| compound | symmetry | system | functional | E_vac − E_VBM [eV] |
|---|---|---|---|---|
| (10-1)-oriented Zn2Cd3TeS4 surface | P-1, no. 2 | from the bulk band edges | ML-r2SCAN+rVV10 | 5.62 |
| CsYUSe5 | Cmcm | (010) surface, from the bulk band edges | ML-r2SCAN+rVV10 | 3.44 |
| cesium ruthenium oxide (Cs4RuO4) | C2/m, no. 12 | (20-1) face, from the bulk band edges | ML-HSE | 2.30 |
| calcium magnesium hydride (Ca6Mg7H26) | C2/m, no. 12 | (010) face, from the bulk band edges | ML-r²SCAN | 5.46 |
| (001)-oriented ZnIn2Se2S2 surface | C2, no. 5 | from the bulk band edges | ML-r²SCAN | 6.04 |
| (210)-oriented Ba2V2TeO10 surface | Pbca, no. 61 | from the bulk band edges | ML-r²SCAN | 7.36 |
| (01-1)-oriented C10H4N2S6 surface | P-1, no. 2 | from the bulk band edges | ML-r²SCAN | 5.22 |
| (40-1)-oriented FeSeF7 surface | C2/c, no. 15 | from the bulk band edges | ML-r2SCAN+U | 9.45 |
| (100)-oriented Au3SbSe2S2 surface | C2, no. 5 | from the bulk band edges | ML-HSE | 5.93 |
| LiGdO(SO4) | C2/c, no. 15 | (100) face, from the bulk band edges | ML-r²SCAN | 6.95 |
| (010)-oriented KRbLi6Ge2O8 surface | P-1, no. 2 | from the bulk band edges | ML-r²SCAN | 4.55 |
| MgZn8Hg7S16 | Cm | (11-2) surface, from the bulk band edges | ML-HSE | 6.44 |
| (110)-oriented Y2NiSiO6 surface | C2/c, no. 15 | from the bulk band edges | ML-r2SCAN+U | 5.74 |
| (114)-oriented MgSi7P2 surface | I-4m2, no. 119 | from the bulk band edges | ML-r2SCAN+rVV10 | 5.03 |
| (001)-oriented titanium oxybromide surface | Pmmn, no. 59 | from the bulk band edges | ML-HSE | 6.46 |
| calcium yttrium gallium telluride (Ca2YGaTe5) | Cmc21, no. 36 | (101) face, from the bulk band edges | ML-r2SCAN+rVV10 | 5.39 |